Calculated results with some random noise added

Formula  Case  Functional  Remark  (-1/-2) level relative to the valence band maximum [eV]
monoclinic HfO₂  hafnium-site strontium next to hafnium-site calcium  approximate DFT-HSE06  the host may rearrange around Ca_Hf–Sr_Hf(-1); the host may rearrange around Ca_Hf–Sr_Hf(-2)  1.31